Values estimated by a neural network for known or invented materials (not simulated directly)

Ti5Mn4Ir (P4/mmm)
functional: ML-r²SCAN
free-carrier plasma frequency: 3.67 eV

triclinic Se₈Sn₄V (P-1)
functional: ML-r²SCAN+rVV10
free-carrier plasma frequency: 1.65 eV

rhombohedral InOY₂ (R-3m)
functional: ML-r²SCAN
free-carrier plasma frequency: 3.61 eV

hexagonal Al₃Ge₂Hf₃Mn (P-62m)
functional: ML-r²SCAN
free-carrier plasma frequency: 2.16 eV

hexagonal LaPtSb (P6₃/mmc)
functional: ML-r²SCAN+rVV10
free-carrier plasma frequency: 1.71 eV

rhombohedral AuRhRu₂Sr₆ (R3)
functional: ML-r²SCAN
free-carrier plasma frequency: 1.86 eV

K2AuGa (R3m)
functional: ML-r²SCAN+rVV10
free-carrier plasma frequency: 3.90 eV

rhombohedral N₃Zr₄ (R-3m)
functional: ML-r²SCAN
r2SCAN plasma frequency: 3.58 eV

Ca4AlCo3Sn2Ru6 (Cm)
functional: ML-r²SCAN
free-carrier plasma frequency: 2.43 eV

tetragonal Ga₄Zn (P4/mmm)
functional: ML-r²SCAN
free-carrier plasma frequency: 9.91 eV

orthorhombic Co₂HoIn₂Si₄ (Cmcm)
functional: ML-r²SCAN
free-carrier plasma frequency: 3.41 eV

cubic Ca₁₂IrPt₆ (Im-3)
functional: ML-r²SCAN
free-carrier plasma frequency: 2.14 eV

orthorhombic B₂La₄OSc (Cmcm)
functional: ML-r²SCAN+rVV10
free-carrier plasma frequency: 2.31 eV

orthorhombic Rh₅Zn₆ (Immm)
functional: ML-r²SCAN
free-carrier plasma frequency: 5.10 eV

orthorhombic Ag₈Ca₂₈RhRu₇Sr₄ (Fmm2)
functional: ML-r²SCAN
free-carrier plasma frequency: 1.98 eV

hexagonal AuGaZr (P-6m2)
functional: ML-r²SCAN
free-carrier plasma frequency: 2.40 eV